The numbers that follow are not calculations or measurements: all are machine-learned estimates of what the specified method would give. Some random noise has been added.

Entry for TiN(001) on tungsten carbide-type TaN(10-10) with 14.2 atoms/nm² of N between them (remark: not checked against measurements): surrogate r2SCAN relaxed separation energy per unit area = 0.1 J/m².
Estimated relaxed film-substrate work of separation for the Cu(111)-on-trigonal boria-type B2O3(01-11) interface carrying 5.1 atoms/nm² of C (remark: this method failed a lab check: a work of adhesion's change between two substrates) (surrogate r2SCAN+rVV10): 0.23 J/m².
For CaSnO3(001) (orthorhombic perovskite structure) coated with Ir(111), with 2.2e14 atoms/cm² of S at the boundary (remark: not checked against measurements), the relaxed work of separation (cost per unit area of detaching the film, with the impurity on the more favourable face) at the surrogate r2SCAN level of theory is 0.48 J/m2.
Within the surrogate r2SCAN approximation, the relaxed adhesion energy (work per area to split the interface, minimized over which surface keeps the impurity) for Bi(0001) on zircon-type YVO4(100) with 4.5e14 atoms/cm² of Cr trapped beneath the film (remark: not checked against measurements) takes the value 0.35 J/m2.
Question: For a layer of Pt3Sn(111) on a substrate of rhombohedral trifluoride-type AlF3(01-12) with H impurities at 6.9e14 cm⁻² sandwiched between them (remark: not checked against measurements), what is the work of separation after relaxation in surrogate r2SCAN? Answer: 0.07 J/m2.
